Rough figures, taken from calculations and perturbed at random

o-HfO2 (Pca2_1, No. 29), Si-for-Hf substitution complexed with an O self-interstitial by approximate HSE06 => binding energy (positive if they attract) (Si_Hf(0) + O_i(-2) → Si_Hf–O_i(-2)) 0.76 eV